Surrogate-model predictions

{"compound": "La2O2Te(102) [I4/mmm]/LiC(101) [Immm] stack", "method": "ML-r2SCAN+rVV10", "work of separation W_sep [J/m2]": 0.73}
{"compound": "MgCu2(111) [Fd-3m]/GeTe(100) [Fm-3m] stack", "method": "ML-r2SCAN+rVV10", "remark": "this method failed a lab check: work of separation", "work of separation W_sep [J/m2]": 1.66}
{"compound": "NiMnSb(111) [F-43m]/Pt(111) [Fm-3m] stack", "method": "ML-r2SCAN+rVV10", "work of separation W_sep [J/m2]": 4.43}
{"compound": "V6Si5(110) [Ibam]/FeNi3(110) [Pm-3m] stack", "method": "ML-r2SCAN+rVV10", "work of separation W_sep [J/m2]": 4.47}
{"compound": "Ta2C(01-11) [P-3m1]/Mg2NF(001) [I41/amd] stack", "method": "ML-r2SCAN+rVV10", "remark": "this method failed a lab check: work of separation", "work of separation W_sep [J/m2]": 1.63}
{"compound": "NdSe(100) [Fm-3m]/Sb(01-15) [R-3m] stack", "method": "ML-r2SCAN+rVV10", "work of separation W_sep [J/m2]": 0.97}
{"compound": "ZrMo2(110) [Fd-3m]/Y2O3(110) [Ia-3] stack", "method": "ML-r2SCAN+rVV10", "remark": "this method failed a lab check: work of separation", "work of separation W_sep [J/m2]": 2.2}
{"compound": "Fm-3m Co2MnSi(211) on Cmcm ZrSi(010)", "method": "ML-r2SCAN+rVV10", "work of separation W_sep [J/m2]": 3.37}